Approximate values from a learned model:

γ-AgI(100) covered by rhombohedral CuRhO2(10-14) by ML-r2SCAN+rVV10 (remark: this method failed a lab check) => ideal work of separation (W_sep) 0.96 J/m²
trigonal Er2O2Se(0001) covered by cubic BAs(110) by ML-r2SCAN+rVV10 (remark: this method failed a lab check) => ideal work of separation (W_sep) 0.85 J/m²